Approximate values from a learned model for known or invented materials (not first-principles results):

crystal  functional  remark  work of separation [J/m²]
Y2SiO5(10-1) (C2/c)/SrAgP(10-12) (P63/mmc) interface  ML-r2SCAN+rVV10  this method failed a lab check  1.07